According to ML-r²SCAN, Cu32OTe24 (Cm) has a ΔE_f of -0.1 eV per atom.